Surrogate-model predictions for known or invented materials

Calculations on Cmcm ScGe(010) on F-43m InP(110), fit 3 with ML-r2SCAN+rVV10 (remark: this method failed a lab check) yield a work of separation of 1.34 J/m².

With ML-r2SCAN+rVV10, we obtain for a film of Al(001) on ZrN(110) (rock salt type) (remark: this method failed a lab check) a work of separation of 2.73 J/m².

Calculations on the ZrZn₂/InP(110) metal-semiconductor junction with ML-r2SCAN yield an interface energy of 0.02 J/m².

Calculations on rhombohedral SmFe₃B₄S₆O₆ (space group R32) with ML-r2SCAN+U (remark: without LO-TO splitting) yield a highest zone-center phonon frequency of 1407 cm⁻¹.

Calculations on the (100) surface of CdZn4Te5 (space group I-4m2) with ML-RPBE yield an adsorption energy of H by RPBE of 1.68 eV.

Calculations on amorphous Hf₀.₉₅Ge₀.₀₅O₀.₉₇₉N₀.₆₈ with ML-r2SCAN (remark: a learned potential made the glass) yield a static dielectric constant of 23.5.

Calculations on interstitial Te in NaTlGa2Te4 (space group P4/mcc) (in the growth that favours it most) with ML-r2SCAN with HSE06 band edges (remark: further charges may be stable) yield a formation energy with Fermi level in mid gap of 1.35 eV.

With ML-r2SCAN+rVV10, we obtain for amorphous 76.5SiO₂·23.5P₂O₅ (remark: a learned potential made the glass) a density of 2.35 g/cm³.

With ML-r2SCAN+rVV10, we obtain for a film of CuAu(101) on LaB₆(111) (calcium hexaboride type) (remark: this method failed a lab check) a work of separation of 1.77 J/m².

With ML-r2SCAN, we obtain for the (1 2 1) orthorhombic Tm₂IrSi₂ surface (space group Immm) a work function of 3.76 eV.

With ML-r2SCAN on a learned potential's paths, we obtain for migration of the Zn vacancy in orthorhombic ZrZn₂O₂(SiO₄) (space group Pnma) (ion charge: 2, path: the easiest) a migration barrier of 0.84 eV.

Calculations on the Rh(Cd) alloy at 650 K with ML-r2SCAN yield a free energy of segregation to grain boundaries of -0.59 eV.

Calculations on monoclinic ScAlSO₅ (space group C2) (for T = 300 K) with ML-r2SCAN+rVV10 yield an isotopically pure lattice thermal conductivity of 5.1 W/(m K).

Calculations on monoclinic Na₆Mg₃Bi₂SbTe₆ (space group P2₁/c) with ML-r2SCAN yield a resistivity at 300 K of 66 μΩ cm.

With ML-HSE06, we obtain for monoclinic Y₆SnSi₂Se₃ (space group C2/m) a predicted band gap of 0.00 eV.

Calculations on a-SiO₂/(Sr,Nb)Ox/a-HfO₂ (Sr:Nb = 75:25 in the interlayer) with ML-r2SCAN (remark: a learned potential made the glass; this method failed a lab check; the HfO2 is largely crystalline) yield a threshold shift of -0.963 V.

With ML-r2SCAN+rVV10, we obtain for C22H8F8 (space group P-1) a predicted band gap of 2.57 eV.

Calculations on Sr2Be(PO4)2 (space group C2/m) with ML-r2SCAN and HSE06 yield a static dielectric constant of 7.7.

Calculations on YMg6Cu2BiPd (space group R-3m) with ML-r2SCAN yield a plasma frequency of 3.84 eV.

Calculations on the (0 0 1) orthorhombic GaSi₃C₃N surface (space group Amm2) with ML-r2SCAN yield a surface energy of 2.66 J/m².

With ML-r2SCAN, we obtain for Y2Zr4Cr3N7 (space group C2/m) a plasma frequency of 2.17 eV.

Calculations on triclinic Co₇PdSi₈ (space group P1̄) with ML-PBEsol yield a bulk modulus of 210 GPa.

Calculations on trigonal RbLiCrO₄ (space group P31c) with ML-r2SCANh (remark: without LO-TO splitting) yield a highest zone-center phonon frequency of 993 cm⁻¹.

Calculations on amorphous 80Sc₂O₃·20Al₂O₃ with ML-r2SCAN (remark: a learned potential made the glass) yield a predicted gap with tail states of 4.02 eV.